Predictions of a model fitted to DFT for known or invented materials:

Compound	Theory	Remark	Estimated E_g (Tauc) [eV]
non-crystalline Ga₁₆In₈Ge₃₅S₄₁	ML-r2SCAN with HSE06's shift	a learned potential made the glass; this method failed a lab check	0.79